# Neural-network predictions for real and hypothetical materials

Cd1 H3 I3 S1 in No. 6 by ML-r2SCAN+SOC → α (VB spin splitting) 0.1729 eV Å
As3 Nd1 Zn3 in No. 194 by ML-r2SCAN+SOC → α (VB spin splitting) 0.0000 eV Å
Ag1 Co1 H6 Li2 in No. 71 by ML-r2SCAN+SOC → α (VB spin splitting) 0.0000 eV Å
B5 Cs6 K9 Sb10 in No. 121 by ML-r2SCAN+SOC → α (VB spin splitting) 0.0976 eV Å
Mn2 O8 Sr1 Tl2 in No. 166 by ML-r2SCAN+SOC → α (VB spin splitting) 0.0000 eV Å
TlWO3Cl in Cmmm by ML-r2SCAN+SOC → α (VB spin splitting) 0.0000 eV Å
Al6 As2 K3 P1 Sb4 in No. 4 by ML-r2SCAN+SOC → α (VB spin splitting) 0.1274 eV Å
Gd1 I4 Na1 in No. 83 by ML-r2SCAN+SOC → α (VB spin splitting) 0.0000 eV Å